In place of calculations or measurements, all entries below give a machine-learned model's estimate of what the named method would yield. Some random noise has been added.

For the stepwise interstitial binding energy for interstitial Zr held at a cluster of four Al substituted next to a vacancy in diamond-cubic Ge (Fd-3m) (remark: all defects neutral), the ML-HSE06 value is about 1.85 eV.
The table lists the ML-r²SCAN interface segregation energy for the Y₃Au₂/Si (001) heterointerface hosting Hf at an interstitial site (remark: an idealized interface) as -3.0 eV.
Note that the ML-HSE06 association energy for neutral defects (positive means attraction) for the Al_Si–F_i pair in zinc-blende SiGe (an ordered alloy) is 0.9 eV.
For reference, the ML-r2SCAN+rVV10 relaxed interfacial work of separation for Ag (111) on OsO₂ (101) with B at 3/4 monolayer coverage where the two meet (remark: this method has passed no lab check, and failed one on pairs that react) is 0.88 J/m2.
The ML-HSE06 functional places the binding energy Eb for neutral defects (isolated defects minus complex) for the Fe_Cu-Ru_i complex in cuprite Cu2O at 2.3 eV.
For a system consisting of NaCl (001) coated with Ta (110), with S at 5.2 atoms per nm² at the boundary (remark: this method failed a lab check: a work of adhesion's change between two substrates), the ML-r2SCAN+rVV10 relaxed separation work is 0.6 J/m2.
If you need the segregation energy (minimum dopant energy over interface sites minus its energy within the semiconductor) for the Ni_i defect where Pt₂Sn₃ meets Si (110) (remark: an idealized interface), ML-r²SCAN gives -0.90 eV.
For the SeV cluster in diamond cubic Si (Fd-3m) with one Al atom in an interstitial position attached (remark: all defects neutral), ML-HSE06 gives the interstitial-to-cluster binding energy as 5.2 eV.
The predicted binding energy (positive if they attract) (between neutral defects) for Fe on Hf's site next to interstitial W in HfSiO4 (I41/amd), using ML-HSE06, is 9.6 eV.
Going by ML-HSE06, the total complex binding energy (summed formation energies of the neutral constituents minus that of the neutral cluster) for a vacancy whose nearest neighbours include three Be in Si-I should be 4.62 eV.
The entry for manganese replacing germanium complexed with a copper interstitial defect in zinc-blende Si$_{0.5}$Ge$_{0.5}$ (an ordered alloy) records the ML-HSE06 E$_{bind}$ (positive if bound) for neutral pair from neutral constituents as 1.8 eV.
Turning to IrO₂ (110) coated with Au (111), with 10.8 atoms/nm² of Mg at the boundary (remark: not checked against measurements), the ML-r²SCAN work of adhesion (energy per area to part the interface into relaxed surfaces, leaving the impurity where the energy is lower) amounts to 2.6 J/m2.
ML-HSE06 predicts the pair binding strength (energy by which the neutral pair lies below its separate neutral constituents) for a single Na adatom paired with an adsorbed Li atom at nearest-neighbour distance in 1L-WS₂ to be 1.36 eV.
Property: Eb (isolated defects minus complex) for neutral pair from neutral constituents; system: Y(Ti)-Zr(i) in anatase titanium dioxide (I41/amd); ML-HSE06 value: about 3.7 eV.
System: the Mg_Ge-Be_Si complex in zinc-blende Si0.5Ge0.5 (F-43m, an ordered alloy); functional: ML-HSE06; binding energy of the complex (isolated defects minus complex) for neutral pair from neutral constituents: 1.0 eV.
